Machine-learning estimates, not calculations

film of cubic LaMg$_{2}$(100) on rhombohedral trinickel diselenide (10$\bar{1}$1) by ML-predicted r2SCAN+rVV10 → work of separation 2.46 J/m²
P4/mmm NbRu(101) on Fm-3m CdO(100) by ML-predicted r2SCAN+rVV10 (remark: this method failed a lab check: work of separation) → work of separation 2.78 J/m²
lithium(110)/ditungsten carbide (101) (ζ-Fe2N structure) by ML-predicted r2SCAN+rVV10 (remark: this method has passed no lab check, and failed one on pairs that react) → work of separation 2.58 J/m²
film of cubic ScPd$_{3}$(100) on orthorhombic barium hydride (001) by ML-predicted r2SCAN+rVV10 (remark: this method failed a lab check: work of separation) → work of separation 1.74 J/m²
film of γ′-Cu$_{3}$Al(100) on antifluorite sodium oxide (111) by ML-predicted r2SCAN+rVV10 (remark: this method failed a lab check: work of separation) → work of separation 0.53 J/m²
film of hexagonal Pt$_{2}$B(0001) on cubic LaMg$_{2}$(111) by ML-predicted r2SCAN+rVV10 → work of separation 3.77 J/m²
film of hexagonal technetium(0001) on orthorhombic Sr$_{3}$As$_{4}$(010) by ML-predicted r2SCAN+rVV10 (remark: this method failed a lab check: work of separation) → work of separation 2.15 J/m²
film of hexagonal technetium(0001) on hexagonal NdGa$_{2}$(10$\bar{1}$1) by ML-predicted r2SCAN+rVV10 → work of separation 3.38 J/m²